At the ML-r2SCAN+U level, BaMnSeO6 (space group P312) shows a conduction-band effective mass of 3 m_e.
At the ML-r2SCAN+U+rVV10 level, Ag2CoCl4 (space group I-42m) shows a conduction-band effective mass of 1.4 m_e.